According to ML-DFT (r2SCAN), Ti2MnOs2AuSn2 (No. 115) has an energy width ΔE of the hyperbolic window of 0.000 eV.

At the ML-r2SCAN+rVV10 level, Nb5Rh3Au2Se20 (No. 36) shows an energy width ΔE of the hyperbolic window of 0.066 eV.

At the ML-DFT (r2SCAN) level, Ru2Pd3Au (No. 194) shows an energy width ΔE of the hyperbolic window of 0.000 eV.

According to ML-DFT (r2SCAN), Sc2InAg3 (No. 99) has an energy width ΔE of the hyperbolic window of 0.000 eV.